Machine-learning estimates, not calculations

compound, symmetry, system, theory, remark, result
monoclinic ordered Hf0.5Zr0.5O2, Pc, "F–H defect pair (F_i–H_i), alloy in an ordered configuration", ML-HSE, shallow levels aren't counted, transition level above valence band (+1/0) 0.9 eV
AlN, -, Y–O defect pair (Y_Al–O_i), ML-HSE, shallow levels aren't counted, transition level above valence band (0/-2) 3.01 eV
monoclinic ZrO2, -, Sc on the Zr site neighboring interstitial vanadium, surrogate HSE, shallow levels aren't counted, transition level above valence band (-1/-2) 5.02 eV
low quartz (SiO2), -, B–vacancy defect pair (B_Si–V_Si), ML-estimated HSE, shallow levels aren't counted, transition level above valence band (0/-1) 2.63 eV
α-quartz GeO2, -, Ni–Zn defect pair (Ni_Ge–Zn_Ge), surrogate HSE, shallow levels aren't counted, transition level above valence band (+1/0) 0.59 eV
4H-SiC, -, O–F defect pair (O_Si–F_i), ML-HSE, shallow levels aren't counted, transition level above valence band (+1/0) 1.76 eV
monoclinic Ga2O3, -, F–Co defect pair (F_O–Co_i), ML-estimated HSE, shallow levels aren't counted, transition level above valence band (+2/0) 4.11 eV
AlAs, -, F–Ni defect pair (F_As–Ni_Al), surrogate HSE, shallow levels aren't counted, transition level above valence band (+1/0) 1.32 eV
ZnSe, -, O–P defect pair (O_Se–P_Se), surrogate HSE, shallow levels aren't counted, transition level above valence band (+1/-1) 0.33 eV
theta-Al2O3, -, Ca on the Al site neighboring interstitial vanadium, estimated HSE, shallow levels aren't counted, transition level above valence band (+1/0) 4.02 eV
Si, -, substitutional P neighboring interstitial vanadium, estimated HSE, shallow levels aren't counted, transition level above valence band (+2/+1) 0.49 eV
tetragonal rutile SnO2, -, I–Mn defect pair (I_O–Mn_i), ML-HSE, shallow levels aren't counted, transition level above valence band (+3/+2) 1.63 eV
monoclinic HfO2, P21/c, Ag–S defect pair (Ag_Hf–S_O), ML-predicted HSE, shallow levels aren't counted, transition level above valence band (+1/-1) 2.42 eV
cubic Sc2O3, Ia-3, Ta–Cu defect pair (Ta_Sc–Cu_i), ML-estimated HSE, shallow levels aren't counted, transition level above valence band (+3/+1) 4.18 eV
cubic C, Fd-3m, Cu–C defect pair (Cu_C–C_i), estimated HSE, shallow levels aren't counted, transition level above valence band (-1/-2) 4.39 eV
zinc-blende GaAs, F-43m, Ga on As's site next to Mg on Ga's site, ML-HSE, shallow levels aren't counted, transition level above valence band (+1/0) 0.13 eV
monoclinic InGaZnO4, P2/m, "Sc–Zn defect pair (Sc_Zn–Zn_i), alloy in an ordered configuration", ML-predicted HSE, shallow levels aren't counted, transition level above valence band (+3/+1) 2.49 eV
2H-WSe2, -, Nb–Si defect pair (Nb_W–Si_Se), ML-estimated HSE, shallow levels aren't counted, transition level above valence band (-1/-2) 1.13 eV
Ge, -, C–Sb defect pair (C_Ge–Sb_Ge), estimated HSE, shallow levels aren't counted, transition level above valence band (+1/0) 0.64 eV
GaSb, -, La–vacancy defect pair (La_Ga–V_Ga), ML-predicted HSE, shallow levels aren't counted, transition level above valence band (-2/-3) 0.46 eV
GaN, -, C–Cr defect pair (C_Ga–Cr_i), ML-predicted HSE, shallow levels aren't counted, transition level above valence band (+1/0) 3.02 eV
tetragonal ZrSiO4, I41/amd, Ga–La defect pair (Ga_Zr–La_Zr), ML-predicted HSE, shallow levels aren't counted, transition level above valence band (-1/-2) 1.2 eV
cubic Y2O3, Ia-3, Cu–N defect pair (Cu_i–N_i), ML-estimated HSE, shallow levels aren't counted, transition level above valence band (+1/0) 2.45 eV
tetragonal SrTiO3, I4/mcm, Sc–Mn defect pair (Sc_Ti–Mn_i), estimated HSE, shallow levels aren't counted, transition level above valence band (+3/+2) 1.18 eV
tungstenite (WS2), P63/mmc, Ti–Ti defect pair (Ti_W–Ti_W), ML-predicted HSE, shallow levels aren't counted, transition level above valence band (-2/-3) 1.37 eV
hexagonal BN, -, Cu–Cu defect pair (Cu_i–Cu_i), surrogate HSE, shallow levels aren't counted, transition level above valence band (+1/0) 2.95 eV
hexagonal La2O3, -, K–N defect pair (K_La–N_O), ML-estimated HSE, shallow levels aren't counted, transition level above valence band (0/-2) 2.41 eV
zircon-type HfSiO4, -, Al–P defect pair (Al_Hf–P_Si), surrogate HSE, shallow levels aren't counted, transition level above valence band (0/-2) 5.95 eV
MgO, -, Hf–H defect pair (Hf_Mg–H_i), ML-HSE, shallow levels aren't counted, transition level above valence band (+1/0) 5.91 eV
anatase (TiO2), -, S–Sb defect pair (S_O–Sb_Ti), ML-predicted HSE, shallow levels aren't counted, transition level above valence band (+8/+7) 0.34 eV
bixbyite In2O3, Ia-3, As–Br defect pair (As_O–Br_O), ML-estimated HSE, shallow levels aren't counted, transition level above valence band (+6/+4) 0.85 eV
ceria (CeO2), Fm-3m, Re–Sc defect pair (Re_Ce–Sc_Ce), estimated HSE, shallow levels aren't counted, transition level above valence band (-2/-3) 3.48 eV